Machine-learning estimates, not calculations

According to estimated r2SCAN+rVV10, the P4/mmm CoPt(101)/Fd-3m Bi2Ir2O7(111) interface has a work of separation of 2.2 J/m^2.